Estimated by a model fitted to DFT

MgO (Fm-3m), Ca at a Mg site paired with N substituting for O by ML-estimated HSE06 -> binding energy (positive if they attract) (Fermi level at the valence band's top) 0.13 eV
α-Al2O3, Cr_i interstitial paired with a Cu_i interstitial by ML-HSE06 -> complex binding energy for total charge +3 -0.23 eV
wurtzite GaN, nearest-neighbor pair of interstitial N and substitutional Li on the Ga sublattice by ML-HSE06 -> binding energy of the pair in charge state +1 3.47 eV
silicon, As in place of one Si atom next to Pd in place of one Si atom by ML-HSE06 -> binding energy for E_F pinned at the conduction band's bottom 0.89 eV
beta-Ga2O3, Zn_Ga substitutional defect paired with one Cu atom in an interstitial position at nearest-neighbour distance by ML-predicted HSE06 -> fixed-charge binding energy for Zn_Ga(0) + Cu_i(+2) → Zn_Ga–Cu_i(+2) 0.59 eV
monoclinic HfO2, S_O substitutional defect and a single Y atom replacing Hf on neighbouring sites by ML-predicted HSE06 -> pair binding energy (S_O(+6) + Y_Hf(-1) → S_O–Y_Hf(+5)) 1.65 eV
A-type La2O3, Al on La's site next to S on O's site by ML-estimated HSE06 -> binding energy evaluated at the conduction band's bottom 0.48 eV
4H-SiC (P63mc), Ga on Si's site next to interstitial Ni by estimated HSE06 -> fixed-charge binding energy for Ga_Si(-1) + Ni_i(+1) → Ga_Si–Ni_i(0) 0.84 eV
bixbyite In2O3, Al on In's site next to Lu on In's site by surrogate HSE06 -> charge-conserving binding energy for Al_In(+1) + Lu_In(0) → Al_In–Lu_In(+1) 0.12 eV
crystalline InGaZnO4, with Ga and Zn ordered in rows, F_O-Si_Zn complex by estimated HSE06 -> binding energy of the neutral pair -0.77 eV
α-quartz SiO2, nearest-neighbor pair of Sb on the Si site and a Nb atom occupying a Si site by surrogate HSE06 -> fixed-charge binding energy for Nb_Si(0) + Sb_Si(-1) → Nb_Si–Sb_Si(-1) 1.02 eV
β-Si3N4 (P63/m), complex of substitutional As on the Si sublattice and P on the Si site by ML-predicted HSE06 -> reaction energy gain for As_Si(-1) + P_Si(-3) → As_Si–P_Si(-4) -0.41 eV
zinc-blende InP, nearest-neighbour pair of B occupying one In site and Ti on the In sublattice by estimated HSE06 -> binding energy (positive if they attract) (B_In(0) + Ti_In(+1) → B_In–Ti_In(+1)) -0.04 eV
monoclinic ZrO2, nearest-neighbor pair of interstitial chlorine and a C_i interstitial by ML-predicted HSE06 -> binding energy (positive if they attract) (C_i(-2) + Cl_i(0) → C_i–Cl_i(-2)) 0.69 eV
cubic CdTe, Y substituting for Cd next to a missing Te atom by ML-estimated HSE06 -> binding energy at E_F = the valence band's top -0.58 eV
wurtzite AlN, Li occupying one Al site and Ag occupying one Al site side by side by ML-HSE06 -> binding energy in the neutral charge state 0.84 eV